Values estimated by a neural network for materials that may not exist:

ML-r2SCAN+rVV10 run on Hf₀.₆₅Zr₀.₂Al₀.₁₅O₁.₉₃ glass (remark: a learned potential made the glass) finished: formation energy = -3.65 eV atom⁻¹
an ML model of a dielectric-dependent hybrid + spin-orbit coupling run on NaTaO₃/YScₓIn₁₋ₓO₃ (x = 0.5) heterojunction on SrZr₀.₅Sn₀.₅O₃(001) (remark: this method failed a lab check) finished: electron barrier from NaTaO₃ into YSc₀.₅In₀.₅O₃ = 2.19 eV